Estimated by a model fitted to DFT

Task: estimate the surrogate r²SCAN+rVV10 result for Immm K2PtS2(011) on P-31m BaSb2O6(11-20).
Answer: work of separation 0.65 J/m²

Task: estimate the surrogate r²SCAN+rVV10 result for hexagonal Pt2Si3(0001) on cubic LaCd(100).
Answer: work of separation 3.21 J/m²

Q: What does surrogate r²SCAN+rVV10 give for CuZn(110) on WB(112) (α-MoB structure) (remark: this method has passed no lab check, and failed one on pairs that react)?
A: The work of separation is 3.2 J/m².

Task: estimate the surrogate r²SCAN+rVV10 result for tetragonal TiSb2(110) on tetragonal Zr2Si(001).
Answer: work of separation 2.54 J/m²

Task: estimate the surrogate r²SCAN+rVV10 result for cubic Ca(111) on cubic V3Sb(100).
Answer: work of separation 1.93 J/m²

Task: estimate the surrogate r²SCAN+rVV10 result for Na(110) on OsB2(210) (ruthenium diboride structure) (remark: this method has passed no lab check, and failed one on pairs that react).
Answer: work of separation 1.77 J/m²

Task: estimate the surrogate r²SCAN+rVV10 result for cubic LaPt2(100) on orthorhombic CoAsS(010) (remark: this method failed a lab check: work of separation).
Answer: work of separation 2.17 J/m²

Q: What does surrogate r²SCAN+rVV10 give for R-3c Al2O3(0001) on R-3m NaRhO2(10-14)?
A: The work of separation is 1.46 J/m².

Task: estimate the surrogate r²SCAN+rVV10 result for orthorhombic TiSi(001) on tetragonal RbN3(100) (remark: this method failed a lab check: work of separation).
Answer: work of separation 1.14 J/m²

Task: estimate the surrogate r²SCAN+rVV10 result for hexagonal ZrB2(10-11) on cubic PtAl(100).
Answer: work of separation 3.03 J/m²

Task: estimate the surrogate r²SCAN+rVV10 result for tetragonal Ti2N(111) on tetragonal BiOF(001) (remark: this method failed a lab check: work of separation).
Answer: work of separation 2.37 J/m²

Task: estimate the surrogate r²SCAN+rVV10 result for cubic Co2MnSi(111) on zircon-type ZrSiO4(100) (remark: this method failed a lab check: work of separation).
Answer: work of separation 1.35 J/m²